A fitted model's guesses for real and hypothetical materials (not calculations)

With ML-r2SCAN+rVV10, we obtain for amorphous silicon yttrium lanthanum oxide (Y/(Si+Y+La) = 0.2, La/(Si+Y+La) = 0.03) (remark: a learned potential made the glass) a density ρ of 3.01 g/cm^3.

With ML-r2SCAN+rVV10, we obtain for amorphous Ge–Si–Te (21 at.% Ge, 5 at.% Si and 74 at.% Te) (remark: a learned potential made the glass) a density ρ of 5.26 g/cm^3.

With ML-r2SCAN+rVV10, we obtain for amorphous Ge–As–Se–S (31 at.% Ge, 19 at.% As, 9 at.% Se and 41 at.% S) (remark: a learned potential made the glass) a density ρ of 3.63 g/cm^3.

Calculations on amorphous Ag–Ge–Te (17 at.% Ag, 11 at.% Ge and 72 at.% Te) with ML-r2SCAN+rVV10 (remark: a learned potential made the glass) yield a density ρ of 6.28 g/cm^3.

Calculations on amorphous Nb67Si33 oxide with ML-r2SCAN+rVV10 (remark: a learned potential made the glass) yield a density ρ of 3.50 g/cm^3.

Calculations on amorphous Ta–Sb–Se (17 at.% Ta, 9 at.% Sb and 74 at.% Se) with ML-r2SCAN+rVV10 (remark: a learned potential made the glass) yield a density ρ of 5.64 g/cm^3.

With ML-r2SCAN+rVV10, we obtain for amorphous hafnium titanium tantalum oxide (Ti/(Hf+Ti+Ta) = 0.16, Ta/(Hf+Ti+Ta) = 0.07) (remark: a learned potential made the glass) a density ρ of 8.60 g/cm^3.

Calculations on amorphous Mo43K30P21Na6 oxide with ML-r2SCAN+rVV10 (remark: a learned potential made the glass) yield a density ρ of 3.60 g/cm^3.

With ML-r2SCAN+rVV10, we obtain for amorphous Ge–As–Se (53 at.% Ge, 5 at.% As and 42 at.% Se) (remark: a learned potential made the glass) a density ρ of 4.84 g/cm^3.

Calculations on amorphous Ge9Se51Te40 with ML-r2SCAN+rVV10 (remark: a learned potential made the glass) yield a density ρ of 4.95 g/cm^3.

With ML-r2SCAN+rVV10, we obtain for amorphous Sb–Te–S (36 at.% Sb, 59 at.% Te and 5 at.% S) (remark: a learned potential made the glass) a density ρ of 5.75 g/cm^3.

With ML-r2SCAN+rVV10, we obtain for amorphous yttrium aluminum oxide (Y₀.₆₉Al₀.₃₁O₁.₅) (remark: a learned potential made the glass) a density ρ of 4.62 g/cm^3.

With ML-r2SCAN+rVV10, we obtain for amorphous Ga–Ge–Sb (13 at.% Ga, 53 at.% Ge and 34 at.% Sb) (remark: a learned potential made the glass) a density ρ of 5.65 g/cm^3.

Calculations on amorphous TaWAlOx (Ta:W:Al = 65:23:12) with ML-r2SCAN+rVV10 (remark: a learned potential made the glass) yield a density ρ of 6.49 g/cm^3.

With ML-r2SCAN+rVV10, we obtain for amorphous TaSrOx (Ta:Sr = 55:45) (remark: a learned potential made the glass) a density ρ of 6.51 g/cm^3.

With ML-r2SCAN+rVV10, we obtain for amorphous Al54Si24Y15Ti7 oxide (remark: a learned potential made the glass) a density ρ of 3.35 g/cm^3.

Calculations on amorphous W84Al16 oxide with ML-r2SCAN+rVV10 (remark: a learned potential made the glass) yield a density ρ of 5.10 g/cm^3.

With ML-r2SCAN+rVV10, we obtain for amorphous Cr70Ti20Sc10 oxide (remark: a learned potential made the glass) a density ρ of 4.00 g/cm^3.

With ML-r2SCAN+rVV10, we obtain for amorphous Ta4Se60Te36 (remark: a learned potential made the glass) a density ρ of 5.01 g/cm^3.

Calculations on amorphous SnZnGaAlOx (Sn:Zn:Ga:Al = 41:39:10:10) with ML-r2SCAN+rVV10 (remark: a learned potential made the glass) yield a density ρ of 5.89 g/cm^3.

Calculations on amorphous InSnGeZnOx (In:Sn:Ge:Zn = 53:20:16:11) with ML-r2SCAN+rVV10 (remark: a learned potential made the glass) yield a density ρ of 6.35 g/cm^3.

Calculations on amorphous GeInSiAlOx (Ge:In:Si:Al = 48:27:20:5) with ML-r2SCAN+rVV10 (remark: a learned potential made the glass) yield a density ρ of 4.40 g/cm^3.

With ML-r2SCAN+rVV10, we obtain for amorphous Fe53Si47 oxide (remark: a learned potential made the glass) a density ρ of 3.37 g/cm^3.

Calculations on amorphous Fe80B15Co5 with ML-r²SCAN (remark: a learned potential made the glass) yield a density ρ of 7.49 g/cm^3.

Calculations on amorphous Ge–Sb–Te (13 at.% Ge, 36 at.% Sb and 51 at.% Te) with ML-r2SCAN+rVV10 (remark: a learned potential made the glass) yield a density ρ of 5.80 g/cm^3.

With ML-r2SCAN+rVV10, we obtain for amorphous Ge24Te10Se66 (remark: a learned potential made the glass) a density ρ of 4.30 g/cm^3.

Calculations on amorphous As–Sb–S (57 at.% As, 39 at.% Sb and 4 at.% S) with ML-r2SCAN+rVV10 (remark: a learned potential made the glass) yield a density ρ of 5.51 g/cm^3.

With ML-r2SCAN+rVV10, we obtain for amorphous BTiOx (B:Ti = 52:48) (remark: a learned potential made the glass) a density ρ of 2.94 g/cm^3.

With ML-r2SCAN+rVV10, we obtain for amorphous Ge10Si4Te86 (remark: a learned potential made the glass) a density ρ of 5.43 g/cm^3.

Calculations on amorphous Si-Ba-Ca-O-N (cation ratio Si:Ba:Ca = 67:19:14, N/(N+O) = 0.14) with ML-r2SCAN+rVV10 (remark: a learned potential made the glass) yield a density ρ of 3.32 g/cm^3.

Calculations on amorphous Ba37Hf34La29 oxide with ML-r2SCAN+rVV10 (remark: a learned potential made the glass) yield a density ρ of 6.69 g/cm^3.

Calculations on amorphous Si70Mg20B10 oxide with ML-r2SCAN+rVV10 (remark: a learned potential made the glass) yield a density ρ of 2.36 g/cm^3.